Estimates for ideal, clean interfaces

At the ML-r²SCAN+rVV10 level, the orthorhombic Cd<sub>2</sub>GeAs<sub>4</sub> (001)/scheelite CaWO<sub>4</sub> (001) interface shows a work of separation W<sub>sep</sub> of 0.5 J/m².